Rough figures, taken from calculations and perturbed at random.

We consider O on N's site next to Si on Al's site in wurtzite AlN (P63mc), for which the approximate HSE metastable trap depth Ec − Et (+2/+1) is about 1.7 eV.
Density functional theory with approximate HSE puts the metastable trap depth Ec − Et (0/-1) for a K–Zr defect pair (K(i)–Zr(Si)) in α-quartz silicon dioxide (P3_221, No. 154) (remark: the host may rearrange around Zr_Si–K_i(-1); Zr_Si–K_i(-1) may not be converged) at 1.0 eV.
With approximate HSE, the metastable trap depth Ec − Et (-2/-3) for a N–Mg defect pair (N(O)–Mg(Zr)) in monoclinic zirconium oxide is about 3.4 eV.
What does approximate HSE give for the metastable trap depth Ec − Et (+2/+1) of an O–O defect pair (O(As)–O(As)) in gallium(III) arsenide? 1.16 eV.
The approximate HSE metastable trap depth Ec − Et (+2/+1) for a H–Ga defect pair (H(i)–Ga(Cd)) in cadmium telluride is 0.8 eV.
For the metastable trap depth Ec − Et (0/-1) of a H–Ge defect pair (H(i)–Ge(Si)) in 4H-silicon carbide, approximate HSE yields 2.14 eV.
Q: What is the approximate HSE metastable trap depth Ec − Et (-3/-4) for Hf vacancy in HfZrO4 (Pc, an ordered alloy) (remark: v_Hf can rearrange into a lower defect)? A: about 3.73 eV.
Checked the approximate HSE metastable trap depth Ec − Et (+1/0) for a P–C defect pair (P(Si)–C(Si)) in 4H-silicon carbide and got -0.4 eV.
If you need the metastable trap depth Ec − Et (+2/+1) for a vacancy–Hf defect pair (V(N)–Hf(Si)) in β-silicon nitride (P6_3/m, No. 176), approximate HSE gives 5.38 eV.
For a Zr monovacancy in zircon (ZrSiO4) (remark: v_Zr(-4) may not be converged), we find the approximate HSE metastable trap depth Ec − Et (-3/-4) to be about 4.39 eV.
The metastable trap depth Ec − Et (-1/-2) that approximate HSE assigns to a vacancy–Si defect pair (V(Ge)–Si(Ge)) in rutile germanium oxide (P4_2/mnm, No. 136) (remark: Si_Ge–v_Ge can rearrange into a lower defect) is 1.9 eV.
Property: metastable trap depth Ec − Et (+2/+1); system: a H–Cl defect pair (H(i)–Cl(O)) in α-aluminium oxide (R-3c, No. 167); approximate HSE value: 1.83 eV.
Result for a N–C defect pair (N(O)–C(O)) in β-gallia (C2/m, No. 12), approximate HSE level, metastable trap depth Ec − Et (0/-1): about 1.49 eV.
Property: metastable trap depth Ec − Et (-1/-2); system: a Ge–Ge defect pair (Ge(Al)–Ge(Al)) in alpha-aluminium oxide (R-3c, No. 167); approximate HSE value: about 2.44 eV.
The approximate HSE data give the metastable trap depth Ec − Et (+3/+2) for a S–In defect pair (S(O)–In(Hf)) in monoclinic hafnium dioxide (P2_1/c, No. 14) (remark: a level of In_Hf–S_O may be missing) as about 3.1 eV.
